A fitted model's guesses for possibly hypothetical materials (not first-principles results)

[ML-r2SCAN+rVV10 with HSE06 band edges] Sr(001)/AlN(11−20) interface: electron barrier = 2.27 eV
[ML-r2SCAN meta-GGA] zirconium technetium germanide ZrTc6Ge in P4/mmm: predicted band gap = 0.00 eV
[ML-r2SCAN+rVV10 with HSE06 band edges] rubidium telluride Rb2Te3 in Pnma, Bi replacing Te (Bi_Te), Δμ at the growth limit of lowest defect ΔHf (remark: further charges may be stable): formation energy with Fermi level in mid gap = 0.65 eV
[ML-r2SCAN meta-GGA] Tb6NbFeRu2W2 in Immm, (100) surface: surface energy = 1.39 J/m2
[ML-r2SCAN meta-GGA] MgNSbSi in P-1: static permittivity = 15.4
[ML-r2SCAN+rVV10] melt-quenched amorphous In0.48Sn0.27Ge0.22Al0.03Ox (remark: a learned potential made the glass): density = 6.21 g/cm³
[ML-r2SCAN with HSE06 band edges] lutetium tantalum oxide LuTaO4 in I4_1/a, Ti replacing Ta (Ti_Ta), Δμ at the growth limit of lowest defect ΔHf (remark: further charges may be stable): formation energy with Fermi level in mid gap = -0.31 eV
[ML-r2SCAN meta-GGA] lithium gold carbide LiAuC in P-6m2: energy of formation = -0.06 eV/atom
[ML-r2SCAN+rVV10 with HSE06 band edges] GaAs(100) [F-43m] with a TaMoN(001) [P4/nmm] overlayer (remark: this method failed a lab check): electron barrier = 0.71 eV
[ML-r2SCAN with hybrid band edges] amorphous B0.9Zn0.1O1.45 on GaN (remark: a learned potential made the glass; this method failed a lab check): electron barrier = 4.13 eV
[ML-r2SCAN+rVV10 with HSE06 band edges] Pd(111)/corundum-structured Al2O3(0001) interface: electron barrier = 5.82 eV
[ML-HSE06 with spin–orbit coupling] In0.5Al0.5As0.75Sb0.25/In0.5Al0.5As0.375P0.625 on InP(001) (remark: this method failed a lab check): hole barrier from the first layer into the second = 0.53 eV